Estimates, from a fitted model

Each compound, then its ML-estimated band gap [eV]
FeSi₃O: 0.8
KHgBr3: 3.1
Bi₂S₂.₈₅Se₀.₁₅: 1.2
BaMg₂N₁.₉₇Cr₀.₀₃: 1.9
InO₆Sb₀.₈Nb₀.₂Sr₂ [P2₁/c, No. 14]: 3.8
Na₀.₀₂₂K₀.₀₈₈H₀.₁₅MnO₂.₀₅: 1.3
GeAuSe: 0.8
CaY₂Te₄: 1.6
Sr₁₂Ge₁₇(Co₄O₂₉)₂ [P-4, No. 81]: 2.9
Na₀.₄₆Li₀.₅₄Br: 7.0
Sr₅Al₄Se₄S₇: 3.4
SrZr₀.₇₅Ru₀.₂₅O₃: 1.8
InSbSe₂S: 1.4
Mg3Si0.97Bi1.03: 0.26
Ba₁₀In₂W₃O₂₂: 3.6
Ba1.94Sr0.06CoAg2Se2O2: 1.5
Cd3Sb6Te13Se3: 0.42
Ba₀.₉Sr₁.₁ZnWO₆: 3.6
VSb₂O₉: 2.8
K3LaTm3InS9: 3.1
Cs2Cd3H8: 3.7
Ba₃LiTi₂O₆ [C2/c, No. 15]: 1.4
Cs2VAgSe4: 1.4
Yb₂BeS₄: 2.5
Sc₂RhSF₇: 2.9
Si₀.₇₈Ge₀.₂₂: 1.0
MgH₄Br₂O₈: 5.2
CuDy₂O₄: 1.6
HoH₀.₉₅Cs₀.₀₅O: 4.1
PbBr₃: 2.5
ZnScGaS₄: 2.5
Ba₂La₂Te₅Se₄: 1.0